{"formula": "Ba2Os4SnAs3", "sg": "P-4m2", "xc": "ML-r²SCAN", "absorptive part of the interband relative permittivity at 0.5 eV": 32.8}
{"formula": "Pb2GeO4", "sg": "Pnma", "xc": "ML-r2SCAN+U and HSE06", "birefringence δ": 0.068}
{"formula": "KCd4AsP2", "sg": "R-3m", "xc": "ML-r2SCAN+rVV10", "electron effective mass in the ab plane [mₑ]": 0.069}
{"formula": "BaYAl", "sg": "P4/nmm", "xc": "ML-r²SCAN", "bulk modulus [GPa]": 26}
{"formula": "NaInHg2P3Cl5", "sg": "P1", "xc": "ML-r2SCAN+rVV10 and r2SCAN", "largest longitudinal piezoelectric stress constant [C m⁻²]": 0.46}
{"formula": "Ta2Co2InSb", "sg": "I-42d", "xc": "ML-r²SCAN", "predicted V(∂E_g^dir/∂V) [eV]": -0.65}
{"formula": "La3Zn3Ge2SbO14", "sg": "P321", "xc": "ML-r2SCAN shifted to the HSE06 gap", "direct-transition absorption onset at α = 1 × 10⁴ cm⁻¹ [eV]": 5.26}
{"formula": "Hf3Mg3PtAg2", "sg": "P-62m", "xc": "ML-r²SCAN", "ω_p,min [eV]": 2.32}
{"formula": "CoC7N8", "sg": "P-1", "case": "N on Co's site", "xc": "ML-HSE06", "remark": "further charges may be stable", "donor level (+/0) below E_c [eV]": 2.89}
{"formula": "Ca2YScAl2O8", "sg": "C2/m", "xc": "ML-r²SCAN", "r2SCAN band gap without spin-orbit coupling [eV]": 4.57}
{"formula": "BaZn3", "sg": "R-3m", "xc": "ML-r²SCAN", "absorptive part of the interband relative permittivity at 3 eV": 8.9}
{"formula": "Ca2MgCoGa", "sg": "P4/mmm", "xc": "ML-r²SCAN", "wavelength of the reflectance dip [nm]": 506}